Estimates, from a fitted model

Columns: ML-estimated band gap [eV]; ML-estimated enthalpy of formation from the elements [eV/atom]; ML-estimated highest optical phonon frequency [cm-1]; ML-estimated room-temperature thermal conductivity [W m⁻¹ K⁻¹]; ML-estimated θ_D [K]
potassium triborate (KB3O5) = 6.86 -2.66 1573 3.9 451
CsGeO5Ta = 4.22 -2.53 985 1.8 347
strontium manganese zinc phosphide (Sr0.95Mn1.84Zn0.16P2) = 0.82 -0.88 328 3.2 334
La2Mn0.97Co0.03S2O2 = 1.98 -2.78 515 2.2 301
sodium niobium tantalum oxide (NaNb0.1Ta0.9O3) = 3.80 -2.85 925 2.8 501
PbBiO2F = 2.76 -1.59 577 1.0 196
Co2GeS4 = 1.11 -0.52 418 2.7 366
Cd0.51Zn0.5S0.5Se0.49 = 2.45 -0.84 305 4.4 240
SeF = 3.23 -0.97 465 1.6 148
La6ZnGe2S14 = 2.72 -1.86 418 1.1 291
BaLi2SiS4 = 4.22 -1.64 561 1.9 315
Li2Sn(AsSe3)2 = 1.32 -0.54 331 0.9 195
cesium yttrium zinc sulfide (CsYZnS3) = 3.32 -1.80 352 1.3 232
Na2Sr3(V2O7)2 = 3.13 -2.75 951 1.8 389
Ca2NiCs2(SO)2 (I4/mmm, No. 139) = 1.89 -1.93 646 1.4 217
In1.63Ga0.37Se3 = 1.96 -0.68 268 1.0 192
strontium bismuth telluride (SrBi2Te4) = 0.33 -0.63 132 0.9 166
ZnCd3Se2I4 = 2.61 -0.73 218 0.63 136
RbH2Br3O9 = 5.15 -0.45 1409 1.0 228
BiI0.9Cl0.1O = 1.73 -1.01 477 0.9 149
cadmium beryllium selenide (Cd0.5Be0.5Se) (F-43m, No. 216) = 2.89 -0.77 496 3.5 263
rubidium bismuth selenide (Rb9Bi13Se24) = 0.81 -0.69 158 0.65 173
H0.08FeN0.92 = 0.60 -0.17 826 19 486
AsAuO4 (C2/c, No. 15) = 2.69 -0.82 887 7.0 201
Ag1.3K0.7ZnSiSe4 = 2.38 -0.69 446 0.36 200
Pr1.9Y0.1TeO2 (I4/mmm, No. 139) = 2.51 -3.18 450 3.3 271
In2.7Al0.3AgTe5 = 0.95 -0.38 288 0.79 163
Ga0.99Si0.01Se = 2.13 -0.87 329 13 208
NaGdSe2 = 3.02 -1.90 187 2.2 235
barium hafnium titanium oxide (BaHfTiO5) = 3.43 -3.53 846 2.1 429
PbWSe0.1S2.9 = 1.16 -0.63 442 1.5 201
Nd2Ge(SO)2 = 2.42 -2.54 531 1.6 310